Machine-learning estimates, not calculations

We ran ML-estimated r2SCAN on interstitial Au diffusion in ZnSe [F-43m] (zinc-blende, charge +1) and found that its activation energy for migration is 0.49 eV.
We ran ML-predicted HSE06 on Zr occupying one Si site next to Sn occupying one Si site in β-Si3N4 [P63/m] and found that its neutral binding energy is -0.09 eV.
When a single Cl interstitial and substitutional S on the O site side by side in litharge-type SnO is calculated with ML-estimated HSE06 (remark: shallow levels aren't counted), the +1/-1 level below the conduction band minimum is 0.14 eV.
We ran estimated r2SCAN on the Fe interstitial carrying total charge +3 in HfO2 [P21/c] (monoclinic) and found that its activation energy for migration is 3.29 eV.
We ran surrogate HSE06 on Zn on the Si sublattice paired with substitutional B on the Si site at nearest-neighbour distance in hafnon, HfSiO4 and found that its binding energy of the +1 complex is 1.07 eV.
When Ga_i carrying total charge -1 in SiO2 (α-quartz) is calculated with surrogate r2SCAN, the rate-limiting migration barrier is 0.82 eV.
When Be occupying one Al site in the first coordination shell of the Ga_Al substitutional defect in zinc-blende AlAs is calculated with ML-predicted HSE06, the binding energy (positive if they attract) (between neutral defects) is 0.01 eV.
When Br on As's site next to Ga on As's site in zinc-blende BAs is calculated with ML-estimated HSE06, the binding energy for all-neutral constituents is 2.32 eV.
We ran estimated DFT (r2SCAN) on interstitial vanadium diffusion in wurtzite AlN [P63mc] (neutral charge state) and found that its migration barrier is 1.94 eV.
When a single O atom replacing La adjacent to C substituting for O in hexagonal La2O3 is calculated with ML-estimated HSE06 (remark: shallow levels aren't counted), the thermodynamic charge transition level (+3/+1) from the valence band is 2.74 eV.
We ran surrogate HSE06 on the Cr_i-Ga_i complex in β-Ga2O3 and found that its binding energy (positive if they attract) (Fermi level at mid-gap) is -1.33 eV.
When a complex of an As_In substitution and phosphorus at an indium site in ZB InP is calculated with ML-estimated HSE06, the binding energy (positive if they attract) (As_In(0) + P_In(0) → As_In–P_In(0)) is 0.57 eV.
When interstitial F next to interstitial O in monoclinic ZrO2 is calculated with surrogate HSE06, the binding energy (positive if they attract) (F_i(0) + O_i(+1) → F_i–O_i(+1)) is 1.04 eV.
We ran estimated HSE06 on the Be_i-Mn_i pair in bixbyite In2O3 and found that its reaction energy gain for Be_i(+2) + Mn_i(0) + e⁻ → Be_i–Mn_i(+1) is 0.36 eV.
When the Bi interstitial, q = +1 in GaP [F-43m] (zinc-blende) is calculated with ML-estimated r2SCAN, the diffusion barrier is 1.11 eV.
When a nearest-neighbor pair of a Li_i interstitial and a Cr atom at an interstitial site in 4H-SiC is calculated with estimated HSE06 (remark: shallow levels aren't counted), the energy of the +1/0 transition above the valence band top is 2.45 eV.